Approximate values from a learned model for real and hypothetical materials:

ML-r2SCAN with HSE06's shift run on amorphous Ta-Si-La-O (cation ratio Ta:Si:La = 48:27:25) (remark: a learned potential made the glass; this method failed a lab check) finished: predicted Tauc gap = 5.07 eV
ML-r2SCAN with HSE06's shift run on amorphous As10Se36Te54 (remark: a learned potential made the glass; this method failed a lab check) finished: predicted Tauc gap = 0.69 eV
ML-r2SCAN with HSE06's shift run on amorphous Hf83Si11Co6 oxynitride with 50% N (remark: a learned potential made the glass; this method failed a lab check) finished: predicted Tauc gap = 3.28 eV
ML-r2SCAN with HSE06's shift run on amorphous silicon-antimony-tellurium (23 at.% Si, 7 at.% Sb and 70 at.% Te) (remark: a learned potential made the glass; this method failed a lab check) finished: predicted Tauc gap = 1.01 eV
ML-r2SCAN with HSE06's shift run on amorphous Si69Al31 oxynitride with 22% N (remark: a learned potential made the glass; this method failed a lab check) finished: predicted Tauc gap = 5.77 eV
ML-r2SCAN with HSE06's shift run on amorphous Hf-Ta-Al-O (cation ratio Hf:Ta:Al = 38:35:27) (remark: a learned potential made the glass; this method failed a lab check) finished: predicted Tauc gap = 4.94 eV
ML-r2SCAN with HSE06's shift run on amorphous (Si0.63Te0.37)O2 (remark: a learned potential made the glass; this method failed a lab check) finished: predicted Tauc gap = 3.96 eV
ML-r2SCAN with HSE06's shift run on amorphous Ge81Y12P7 oxide (remark: a learned potential made the glass; this method failed a lab check) finished: predicted Tauc gap = 4.80 eV
ML-r2SCAN with HSE06's shift run on amorphous Al-Zr-La-O (cation ratio Al:Zr:La = 72:21:7) (remark: a learned potential made the glass; this method failed a lab check) finished: predicted Tauc gap = 5.69 eV
ML-r2SCAN with HSE06's shift run on amorphous arsenic-selenium-sulfur (54 at.% As, 18 at.% Se and 28 at.% S) (remark: a learned potential made the glass; this method failed a lab check) finished: predicted Tauc gap = 1.54 eV
ML-r2SCAN with HSE06's shift run on amorphous germanium-tellurium-sulfur (5 at.% Ge, 33 at.% Te and 62 at.% S) (remark: a learned potential made the glass; this method failed a lab check) finished: predicted Tauc gap = 1.01 eV
ML-r2SCAN with HSE06's shift run on amorphous Mg-Al-B-O (cation ratio Mg:Al:B = 44:36:20) (remark: a learned potential made the glass; this method failed a lab check) finished: predicted Tauc gap = 5.31 eV
ML-r2SCAN with HSE06's shift run on amorphous niobium-tantalum-selenium (17 at.% Nb, 16 at.% Ta and 67 at.% Se) (remark: a learned potential made the glass; this method failed a lab check) finished: predicted Tauc gap = 1.85 eV
ML-r2SCAN with HSE06's shift run on amorphous germanium-silicon-tellurium-selenium (15 at.% Ge, 5 at.% Si, 74 at.% Te and 6 at.% Se) (remark: a learned potential made the glass; this method failed a lab check) finished: predicted Tauc gap = 0.68 eV
ML-r2SCAN with HSE06's shift run on amorphous (Lu0.5La0.5)2O3 (remark: a learned potential made the glass; this method failed a lab check) finished: predicted Tauc gap = 5.00 eV
ML-r2SCAN with HSE06's shift run on amorphous Hf/W-doped Al2O3 (14 cation % Hf and 8 cation % W) (remark: a learned potential made the glass; this method failed a lab check) finished: predicted Tauc gap = 4.49 eV
ML-r2SCAN with HSE06's shift run on amorphous Ge45Te33Se22 (remark: a learned potential made the glass; this method failed a lab check) finished: predicted Tauc gap = 0.54 eV
ML-r2SCAN with HSE06's shift run on amorphous aluminum-germanium-selenium-sulfur (4 at.% Al, 27 at.% Ge, 57 at.% Se and 12 at.% S) (remark: a learned potential made the glass; this method failed a lab check) finished: predicted Tauc gap = 1.74 eV
ML-r2SCAN with HSE06's shift run on amorphous Nb-Si-O (cation ratio Nb:Si = 71:29) (remark: a learned potential made the glass; this method failed a lab check) finished: predicted Tauc gap = 4.34 eV
ML-r2SCAN with HSE06's shift run on amorphous Hf-doped Y2O3 (11 cation % Hf) (remark: a learned potential made the glass; this method failed a lab check) finished: predicted Tauc gap = 5.27 eV
ML-r2SCAN with HSE06's shift run on amorphous La-Al-Ba-O (cation ratio La:Al:Ba = 64:27:9) (remark: a learned potential made the glass; this method failed a lab check) finished: predicted Tauc gap = 5.15 eV
ML-r2SCAN with HSE06's shift run on amorphous Sr-W-O (cation ratio Sr:W = 65:35) (remark: a learned potential made the glass; this method failed a lab check) finished: predicted Tauc gap = 4.63 eV
ML-r2SCAN with HSE06's shift run on amorphous (Bi0.87Al0.13)2O3 (remark: a learned potential made the glass; this method failed a lab check) finished: predicted Tauc gap = 3.08 eV
ML-r2SCAN with HSE06's shift run on amorphous Si35.6B1.9O39.4N23.1 (remark: a learned potential made the glass; this method failed a lab check) finished: predicted Tauc gap = 5.31 eV